Surrogate-model predictions

| formula | method | remark | work of separation [J/m²] |
|---|---|---|---|
| zircon-type CaCrO4 (110) on rhombohedral MgCN2 (01-12) | ML-r²SCAN+rVV10 | - | 0.67 |
| hexagonal Nb4AlC3 (0001) on orthorhombic Pd3Te2 (010) | ML-r²SCAN+rVV10 | - | 3.32 |
| orthorhombic Al4CO4 (010) on TiO2 (100) (P42/mnm) | ML-r²SCAN+rVV10 | - | 1.13 |
| PbFCl-type LaSF (001) on rhombohedral CuInO2 (11-20) | ML-r²SCAN+rVV10 | - | 0.88 |
| I4/mmm ZrH2(112) on R-3 ZnSnF6(01-12) | ML-r²SCAN+rVV10 | this method failed a lab check: work of separation | 2.46 |
| P63/mmc LiO(0001) on Pnma YScO3(110) | ML-r²SCAN+rVV10 | - | 1.41 |
| cubic AuZn (110) on hexagonal Pt2Ge (10-10) | ML-r²SCAN+rVV10 | - | 2.81 |
| cubic AlAs (110) on rhombohedral KHoS2 (0001) | ML-r²SCAN+rVV10 | - | 0.2 |
| δ-TaNi3 (010) on tetragonal CdZnTe2 (112) [zincblende (110)] | ML-r²SCAN+rVV10 | this method failed a lab check: work of separation | 2.3 |
| Cu(001) on OsO2(101) (rutile structure) | ML-r²SCAN+rVV10 | this method has passed no lab check, and failed one on pairs that react | 1.99 |
| hexagonal Zr (0001) on trigonal Ag2F (01-11) | ML-r²SCAN+rVV10 | - | 3.7 |
| tetragonal Sr2Nb5O9 (001) on cubic SrO (100) | ML-r²SCAN+rVV10 | this method failed a lab check: work of separation | 1.05 |
| cubic CaSe (100) on orthorhombic Sr3Sn2O7 (100) | ML-r²SCAN+rVV10 | - | 1.36 |
| R-3m HgIn(01-12) on Pm-3m YbHg(100) | ML-r²SCAN+rVV10 | - | 2.14 |
| Pm-3m SrMg(100) on R-3 CaSnO3(10-14) | ML-r²SCAN+rVV10 | this method failed a lab check: work of separation | 2.06 |
| cubic SrO (100) on orthorhombic SrCO3 (101) | ML-r²SCAN+rVV10 | - | 0.66 |